Estimated by a model fitted to DFT

Compound, Functional, Remark, Work of separation [J/m²]
I4/mmm Mn2Au(103) on F-43m BP(110), ML-estimated r²SCAN+rVV10, this method failed a lab check: work of separation, 2.38
Ir(001) on MoC(10−11) (tungsten carbide structure), ML-estimated r²SCAN+rVV10, "this method has passed no lab check, and failed one on pairs that react", 5.48
R3m NiS(11-20)/P63/mmc Be(0001) interface, ML-estimated r²SCAN+rVV10, -, 1.89
I41/amd YSi2(103)/Fm-3m LaSe(100) interface, ML-estimated r²SCAN+rVV10, -, 1.15
I4/mmm In(110)/P-6m2 ZrTe(11-20) interface, ML-estimated r²SCAN+rVV10, -, 1.35
P6/mmm NbAu2(11-20) on Cmce Bi2TeO6(010), ML-estimated r²SCAN+rVV10, this method failed a lab check: work of separation, 2.36
P63/mmc Be(10-10)/Fm-3m PaAs(100) interface, ML-estimated r²SCAN+rVV10, -, 1.99
Pm-3m AuZn(110)/Im-3m Ta(100) interface, ML-estimated r²SCAN+rVV10, -, 3.64